# Output of a DFT surrogate for known or invented materials

When the interface of BiScO₃ with KNb₀.₂₅Sb₀.₇₅O₃, strained to PrScO₃ (001) is calculated with an ML model of a dielectric-dependent hybrid with spin–orbit coupling (remark: this method failed a lab check), the electron barrier from the first layer into the second is -1.8 eV.
When monoclinic Y₃₂Al₇GaCo₃₂ in C2/m is calculated with ML-r²SCAN, quasi-harmonic to first order, the mean linear thermal expansion at 300 K by r2SCAN is 10 10⁻⁶/K.
When a neutral Te vacancy in orthorhombic Lu₂CdTe₄ in Pnma (Te-rich) is calculated with ML-r²SCAN+rVV10, the formation energy is 2.8 eV.
We ran ML-r2SCAN on monoclinic Y₂In₃Ge₃ in P2/m and found that its predicted band gap is 0.0 eV.
We ran ML-r²SCAN+rVV10 on BP(100) (F4̄3m) with a B(112̄0) (R3̄m) overlayer (remark: this method failed a lab check) and found that its work of separation is 3.5 J/m².
We ran ML-PBE0 on monoclinic Sc₂SiO₅ in P2₁/c and found that its predicted band gap is 7.0 eV.
We ran an ML model of a dielectric-dependent hybrid with spin–orbit coupling on the interface of BaZr₀.₂₅Ti₀.₇₅O₃ with YSc₀.₅Lu₀.₅O₃, strained to AgNbO₃ (001) (remark: this method failed a lab check) and found that its hole barrier from the first layer into the second is -0.4 eV.
We ran ML-r2SCAN on monoclinic Rb₃Y₂ScSe₃S₃ in Cm and found that its static dielectric constant is 13.
When rhombohedral Ra₆CaTh(BO₃)₆ in R3̄ is calculated with ML-PBE0, the predicted band gap is 6.6 eV.
We ran ML-r²SCAN+rVV10 on triclinic C₁₄H₁₇BrN₂OS₂ in P1̄ and found that its mean electron effective mass is 6 electron masses.
We ran ML-r2SCAN on trigonal CuInAs₂Se₆ in P31c (at 300 K) and found that its isotopically pure lattice thermal conductivity is 1.0 W/(m K).
When Pd₂B on top of GaP(001) is calculated with ML-r²SCAN with HSE06 band edges (remark: this method failed a lab check), the electron barrier is 1.3 eV.
We ran ML-r2SCAN on hexagonal Li₁₆GaSn₃Pd₄ in P6₃/mmc and found that its plasma frequency is 3.8 eV.
We ran ML-r²SCAN+rVV10 on triclinic C₁₄H₁₁NO₄S in P1 and found that its hole mass is 9 m_e.
When melt-quenched amorphous Ge₀.₉₃W₀.₀₄P₀.₀₃O₂.₀₅₅ is calculated with ML-r²SCAN+rVV10 (remark: a learned potential made the glass), the density is 3.7 g/cm³.
When orthorhombic TiRhGa(013) in Pnma is calculated with ML-r2SCAN, the work function is 4.3 eV.
We ran ML-HSE06 with spin–orbit coupling on the interface of In₀.₇₅Al₀.₂₅P with In₀.₆₈₇₅Ga₀.₃₁₂₅As₀.₅P₀.₅, strained to GaAs (001) (remark: this method failed a lab check) and found that its electron barrier from the first layer into the second is -0.5 eV.
When triclinic PdSc₂Zn₉ in P1̄ is calculated with ML-r2SCAN, the shear modulus is 42 GPa.
When rhombohedral Ba₂NbAl₄PO₉ in R3 is calculated with ML-r2SCAN, the static dielectric constant is 11.
We ran ML-r²SCAN+rVV10 on the Hf(0001)/monolayer PdSe₂ junction and found that its unrelaxed work of separation is 5.5 J/m².
We ran ML-r2SCAN on orthorhombic Ca₂ScGeS₅ in Cmc2₁ and found that its plasma frequency is 2.3 eV.
When melt-quenched amorphous Mg₀.₈₆K₀.₀₉Ti₀.₀₅O₁.₀₀₅ is calculated with ML-r²SCAN+rVV10 (remark: a learned potential made the glass), the density is 2.9 g/cm³.
When tetragonal Sr₂Zn₄Ag₃Ga in P4̄m2 is calculated with ML-r2SCAN, the plasma frequency is 5.0 eV.
When GaP(110) (F4̄3m) with a RbLaSe₂(101̄4) (R3̄m) overlayer is calculated with ML-r²SCAN+rVV10 (remark: this method failed a lab check), the work of separation is 0.5 J/m².